| Compound | Symmetry | Case | Theory | Remark | Result |
|---|---|---|---|---|---|
| Sn2ZnS3 | #62 | antisite Zn on the S sublattice (Zn_S) | ML-r2SCAN with HSE06 band edges | further charges may be stable | ε(0/-) − E_v 1.2 eV |
| P63/m Ba4Ta2O9(0001) contacted by P63/mmc Ti3Al(0001) | - | - | ML-r2SCAN+rVV10 with HSE06 band edges | this method failed a lab check | electron barrier height 2.2 eV |
| Sb2SO4F4 | #82 | - | ML-r2SCAN+rVV10 | - | formation enthalpy -1.9 eV atom⁻¹ |
| GeMoO4 | #88 | - | ML-r2SCAN+U | - | predicted band gap 1.6 eV |
| Li(110) on CeO2(111) (fluorite structure) | - | - | ML-r2SCAN+rVV10 with HSE06 band edges | - | electron barrier height 0.7 eV |
| K2Sb4Se7 | #14 | neutral Se vacancy (V_Se), Se-rich limit | ML-r2SCAN | - | defect formation enthalpy ΔH_f 1.3 eV |
| TmSbB4 | #8 | (010) slab | ML-r2SCAN | - | work function 4.2 eV |
| Ba2NiRhIn6 | #166 | (11-23) slab | ML-r2SCAN | - | γ_surf 0.8 J/m² |
| ScSiSe3 | R-3 | P on Se's site, in the growth that favours it most | ML-r2SCAN+rVV10 with HSE06 band edges | further charges may be stable | E_form (E_F at midgap) 1.8 eV |
| CsTa(CuO3)2 | R-3 | - | ML-r2SCAN | - | r2SCAN electronic dielectric constant 6.3 |
| orthorhombic perovskite-type CaSnO3(001)/Tl(0001) interface | - | - | ML-r2SCAN+rVV10 with HSE06 band edges | - | electron barrier height 0.7 eV |
| vanadium in nickel at 550 K | - | - | ML-r2SCAN | - | ΔG_seg at grain boundaries -0.2 eV |
| MgZrF6 | #163 | - | ML-r2SCAN | - | predicted band gap 7.4 eV |
| crystalline Zr3CaN4 on amorphous HfO2 with 7 O/nm² between them | - | - | ML-r2SCAN | a learned potential made the glass; this method failed a lab check | effective workfunction Φ_eff 4.0 eV |
| amorphous Te0.48Ge0.26S0.19As0.07 | - | - | ML-r2SCAN+D3 | a learned potential made the glass | E_form 0.0 eV atom⁻¹ |
| crystalline Ti3TaC4 deposited on a-Al2O3 | - | - | ML-r2SCAN | a learned potential made the glass | unrelaxed work of adhesion 1.1 J/m² |
| Cu6GeWS8 | #2 | - | ML-r2SCAN | - | modulus of rigidity 27 GPa |
| AgAlSiS4 | #82 | (301) slab | ML-r2SCAN+rVV10 | - | γ_surf 0.7 J/m² |
| Na3V3Sn2 | P-6m2 | - | ML-r2SCAN, quasi-harmonic to first order | - | average linear CTE at 300 K (r2SCAN) 23 ×10⁻⁶ K⁻¹ |
| SrMn2PtTe6 | #35 | - | ML-r2SCAN | - | resistivity ρ at 300 K 118 μΩ cm |
| Sc2LaAl9 | #123 | - | ML-r2SCAN | - | bulk modulus B_0 82 GPa |
| CoRuB2 | #12 | - | ML-r2SCAN | - | bulk modulus B_0 291 GPa |
| amorphous Se87Al7Y6 oxide | - | - | ML-r2SCAN | a learned potential made the glass | E_form -1.7 eV atom⁻¹ |
| P63/mmc Sr(0001) on a Pnma YScO3(100) substrate | - | - | ML-r2SCAN+rVV10 | this method failed a lab check | work of separation 1.0 J/m² |